# Neural-network predictions for known or invented materials

[ML-r2SCAN meta-GGA] strontium digermanide (SrGe2) (No. 141), (101) face: specific surface energy = 0.61 J/m^2